Estimated by a model fitted to DFT

* ZrMo2(111) (Fd-3m)/TbMg(100) (Pm-3m): ML-predicted r2SCAN+rVV10 work of separation per unit area 3.35 J/m²
* Pm-3m MgPd(100) on Pm-3m ZrRu(110): ML-predicted r2SCAN+rVV10 work of separation per unit area 3.6 J/m²
* P-6m2 InSe(0001) on Fm-3m Ar(111): ML-predicted r2SCAN+rVV10 work of separation per unit area 0.13 J/m²
* BN(0001) (P63/mmc)/Bi4Te3(10-14) (R-3m): ML-predicted r2SCAN+rVV10 work of separation per unit area 0.22 J/m²
* YRh2(110) (Fd-3m)/RbI(100) (Fm-3m): ML-predicted r2SCAN+rVV10 (remark: this method failed a lab check: work of separation) work of separation per unit area 0.7 J/m²
* P213 CoSi(100) on I4/m Ba2CaWO6(110): ML-predicted r2SCAN+rVV10 (remark: this method failed a lab check: work of separation) work of separation per unit area 1.76 J/m²
* Pnma GeS(100) on R-3m Bi2GeTe4(0001): ML-predicted r2SCAN+rVV10 work of separation per unit area 0.3 J/m²
* RhSi(110) (P213)/Mo2B(101) (I4/mcm): ML-predicted r2SCAN+rVV10 work of separation per unit area 4.57 J/m²
* YGe(001) (Cmcm)/Zr(0001) (P63/mmc): ML-predicted r2SCAN+rVV10 work of separation per unit area 2.65 J/m²
* P6/mmm HfB2(10-11) on Fm-3m Ag(110): ML-predicted r2SCAN+rVV10 work of separation per unit area 2.29 J/m²
* TaP(101) (I41md)/Y4C5(010) (Pbam): ML-predicted r2SCAN+rVV10 work of separation per unit area 2.79 J/m²
* BaS(100) (Fm-3m)/CdSe(100) (F-43m): ML-predicted r2SCAN+rVV10 work of separation per unit area 0.68 J/m²